Surrogate-model predictions

{"formula": "argutite (germania)", "case": "defect pair of Na at an interstitial site and N substituting for O (Na(i)–N(O))", "xc": "ML-estimated hybrid DFT (HSE06)", "association energy (N(O)^-1 + Na(i)^+1 ⇌ (N(O)-Na(i))^0, > 0 is attractive) [eV]": 0.64}
{"formula": "HfZrO4", "sg": "Pc", "case": "In on Hf's site next to La on Zr's site, an ordered alloy", "xc": "ML-predicted hybrid DFT (HSE06)", "association energy (In(Hf)^-1 + La(Zr)^-1 ⇌ (In(Hf)-La(Zr))^-2, > 0 is attractive) [eV]": -0.08}